Estimates for ideal, clean interfaces

Fm-3m TaN(100) on P6/mmm LaCu2(10-10) by surrogate r2SCAN+rVV10 -> W<sub>sep</sub> 2.1 J/m2
cubic NaBr(100) with a cubic LaMg(100) overlayer by surrogate r2SCAN+rVV10 (remark: this method failed a lab check: work of separation) -> W<sub>sep</sub> 0.3 J/m2
orthorhombic Ca<sub>3</sub>Ti<sub>2</sub>O<sub>7</sub>(110) with an orthorhombic ScGe(111) overlayer by surrogate r2SCAN+rVV10 (remark: this method failed a lab check: work of separation) -> W<sub>sep</sub> 1 J/m2
orthorhombic Ni<sub>2</sub>Si(001) with an orthorhombic BaAg<sub>2</sub>(112) overlayer by surrogate r2SCAN+rVV10 -> W<sub>sep</sub> 2.2 J/m2
cubic Ti<sub>2</sub>C(111) with a rhombohedral Bi(0001) overlayer by surrogate r2SCAN+rVV10 -> W<sub>sep</sub> 2.1 J/m2
orthorhombic InI(010) with an orthorhombic Nb<sub>2</sub>C(100) overlayer by surrogate r2SCAN+rVV10 (remark: this method failed a lab check: work of separation) -> W<sub>sep</sub> 2.1 J/m2
orthorhombic SrHfO<sub>3</sub>(010) with a tetragonal SrS<sub>2</sub>(112) overlayer by surrogate r2SCAN+rVV10 -> W<sub>sep</sub> 1.2 J/m2
tetragonal HgCdTe<sub>2</sub>(112) [zincblende (110)] with a cubic SrO(100) overlayer by surrogate r2SCAN+rVV10 -> W<sub>sep</sub> 0.4 J/m2
hexagonal AuSn(0001) with a hexagonal YCu<sub>5</sub>(0001) overlayer by surrogate r2SCAN+rVV10 -> W<sub>sep</sub> 2.8 J/m2
orthorhombic YAlO<sub>3</sub>(001) with a tetragonal RuO<sub>2</sub>(100) overlayer by surrogate r2SCAN+rVV10 (remark: this method failed a lab check: work of separation) -> W<sub>sep</sub> 2.9 J/m2
cubic Mg<sub>2</sub>Ge(110) with a tetragonal LaOF(101) overlayer by surrogate r2SCAN+rVV10 -> W<sub>sep</sub> 0.9 J/m2
trigonal CdAs<sub>2</sub>O<sub>6</sub>(10-10) with a cubic NbO(100) overlayer by surrogate r2SCAN+rVV10 (remark: this method failed a lab check: work of separation) -> W<sub>sep</sub> 4.7 J/m2
cubic SrTl(100) with a rhombohedral PtTe(0001) overlayer by surrogate r2SCAN+rVV10 -> W<sub>sep</sub> 1.6 J/m2